# ML estimates for possibly hypothetical materials (not simulated directly)

When a dilute Rh solute in As [R-3m] is calculated with ML-r2SCAN+rVV10, the heat of solution from its element is 0.00 eV.

We ran ML-r2SCAN with HSE06 band edges on CoGa3 on SiGe(110) (remark: this method failed a lab check) and found that its electron barrier is 0.72 eV.

We ran ML-DFT-r2SCAN on a (001)-oriented In2 O7 Ti2 surface [C2/m] and found that its surface energy is 1.09 J/m2.

We ran ML-DFT-HSE06 on a V_As center in As1 Mg1 P1 Si1 [P-4n2] (remark: further charges may be stable) and found that its transition level above valence band (+1/0) is 0.77 eV.

When ordered Sr0.5Ca0.5O2 [P4/mmm] is calculated with ML-DFT-r2SCAN, the electronic permittivity is 3.12.

When a (10-14)-oriented calcium hexafluoroplatinate surface [R-3m] (from the bulk band edges) is calculated with ML-DFT-HSE06, the ionization energy is 9.69 eV.

When amorphous 66.7TiO2-20Al2O3-13.3La2O3 (mol%) is calculated with ML-DFT-r2SCAN (remark: a learned potential made the glass), the static dielectric constant is 20.8.

We ran ML-r2SCAN+rVV10 with HSE06 band edges on TiN(100)/LaCuO2(01-12) (remark: this method failed a lab check) and found that its electron barrier is 0.83 eV.

When Ta3Be3O [Fd-3m] is calculated with ML-DFT-r2SCAN, the mean linear thermal expansion at 300 K is 6.8 ppm/K.

When rubidium sulphide [P6_3/mmc] is calculated with ML-r2SCAN+rVV10, the hole mass is 1.70 m_e.

We ran ML-DFT-r2SCAN on GaSc2Zn4Al [P4/mmm] and found that its phonon-limited resistivity at 300 K is 12.7 μΩ cm.

When Ca2 O6 Sm1 Ta1 [C2/c] is calculated with ML-DFT-r2SCAN (remark: without LO-TO splitting), the highest zone-center phonon frequency is 796 cm-1.

When Sr(0001)/ZnSb2O6(101) is calculated with ML-r2SCAN+rVV10 with HSE06 band edges (remark: this method failed a lab check), the electron barrier is -0.59 eV.

When FeAl3Si2(001)/cubic ZnS(110) is calculated with ML-r2SCAN+rVV10 with HSE06 band edges (remark: this method failed a lab check), the electron barrier is 1.30 eV.

When Co3 Hf3 Pt5 Ti1 V2 [Pmm2] is calculated with ML-DFT-r2SCAN, the plasma frequency is 2.37 eV.

We ran ML-r2SCAN+rVV10 on Pm-3m RuAl(110) on P-4m2 AlInP2(100) [zincblende (110)] (remark: this method failed a lab check) and found that its work of separation is 2.85 J/m².